Machine-learning estimates, not calculations

1. rutile TiO2, one Mg atom in place of a host Ti atom paired with the Lu-on-Ti substitution at nearest-neighbour distance: ML-estimated HSE06 binding energy of the -3 complex -0.14 eV